- monolayer Bi2Se3 on Ag(110): ML-r2SCAN+rVV10 with HSE06 band edges (remark: this method failed a lab check) n-type Schottky barrier height -0.89 eV
- Au (100)–PdS₂ monolayer interface: ML-r2SCAN+rVV10 with HSE06 band edges (remark: this method failed a lab check) n-type Schottky barrier height 0.56 eV
- Au (110)–α-In₂Se₃ monolayer (tetrahedral In down) interface: ML-r2SCAN+rVV10 with HSE06 band edges (remark: this method failed a lab check) n-type Schottky barrier height 0.31 eV
- Pt₃Sn (111)–MoSe₂ monolayer interface: ML-r2SCAN+rVV10 with HSE06 band edges (remark: this method failed a lab check) n-type Schottky barrier height 0.82 eV
- monolayer MoSe2 on NbS2: ML-r2SCAN+rVV10 with HSE06 band edges (remark: this method failed a lab check) n-type Schottky barrier height 1.76 eV
- AuIn₂ (111)–GaS monolayer interface: ML-r2SCAN+rVV10 with HSE06 band edges (remark: this method failed a lab check) n-type Schottky barrier height 0.60 eV
- CoSi₂ (110)–MoTe₂ monolayer interface: ML-r2SCAN+rVV10 with HSE06 band edges (remark: this method failed a lab check) n-type Schottky barrier height 0.57 eV
- ZrN (100)–ZrS₂ monolayer interface: ML-r2SCAN+rVV10 with HSE06 band edges (remark: this method failed a lab check) n-type Schottky barrier height 0.29 eV
- W (111)–Sb₂Te₃ monolayer interface: ML-r2SCAN+rVV10 with HSE06 band edges (remark: this method failed a lab check) n-type Schottky barrier height -0.12 eV
- Sb (011̄2)–ZrNCl monolayer interface: ML-r2SCAN+rVV10 with HSE06 band edges (remark: this method failed a lab check) n-type Schottky barrier height 0.19 eV
- Bi (0001)–SnSe₂ monolayer interface: ML-r2SCAN+rVV10 with HSE06 band edges (remark: this method failed a lab check) n-type Schottky barrier height 0.11 eV
- VN (100)–SnS monolayer interface: ML-r2SCAN+rVV10 with HSE06 band edges (remark: this method failed a lab check) n-type Schottky barrier height 0.60 eV
- monolayer Bi2Se3 on Cr(110): ML-r2SCAN+rVV10 with HSE06 band edges (remark: this method failed a lab check) n-type Schottky barrier height -0.47 eV
- graphite–WSSe monolayer (S side down) interface: ML-r2SCAN+rVV10 with HSE06 band edges (remark: this method failed a lab check) n-type Schottky barrier height 0.49 eV
- Sn (101)–PdS₂ monolayer interface: ML-r2SCAN+rVV10 with HSE06 band edges (remark: this method failed a lab check) n-type Schottky barrier height 0.49 eV
- WSi₂ (110)–Sb₂Te₃ monolayer interface: ML-r2SCAN+rVV10 with HSE06 band edges (remark: this method failed a lab check) n-type Schottky barrier height -0.22 eV